Estimated by a model fitted to DFT

orthorhombic Sr2PdO3(001) with a rhombohedral PdCoO2(01-12) overlayer was studied in ML-estimated r2SCAN+rVV10 (remark: this method failed a lab check: work of separation), where its work of separation W_sep equals 0.82 J/m².

Within ML-estimated r2SCAN+rVV10, the Ru(0001)–N-terminated tungsten carbide-structured TaN(10−12) interface (remark: this method has passed no lab check, and failed one on pairs that react) is found to have a work of separation W_sep of 2.84 J/m².

P6/mmm YCo5(10-10) on Pna21 ZnSiN2(100) was studied in ML-estimated r2SCAN+rVV10 (remark: this method failed a lab check: work of separation), where its work of separation W_sep equals 2.55 J/m².

Pnma BaI2(001) on F-43m BN(111)B was studied in ML-estimated r2SCAN+rVV10, where its work of separation W_sep equals 0.8 J/m².